Machine-learning estimates, not calculations

compound	theory	remark	work of separation [J/m²]
P63/mmc Tc(10-11) on R-3c Ga2O3(10-11)	estimated r2SCAN+rVV10	this method failed a lab check: work of separation	2.7
P-3m1 CaZn2As2(0001) on P63mc AlN(0001)A	estimated r2SCAN+rVV10	-	1.9
Cmcm Sr2Ta2O7(010) on P-4m2 InGaP2(100) [zincblende (110)]	estimated r2SCAN+rVV10	-	0.9
Co2MnGa(100) with a Pd3Sn(111) overlayer	estimated r2SCAN+rVV10	-	3.7
Sr2SnS4(010) with a Ni3Sn4(001) overlayer	estimated r2SCAN+rVV10	this method failed a lab check: work of separation	0.6
Ca3SnO(110) with a pentamolybdenum trisilicide (110) overlayer	estimated r2SCAN+rVV10	this method failed a lab check: work of separation	1.7
LaZn(110) with an yttrium diboride (10-11) overlayer	estimated r2SCAN+rVV10	-	2.1
HfSiS(001) with a CuAu(110) overlayer	estimated r2SCAN+rVV10	-	1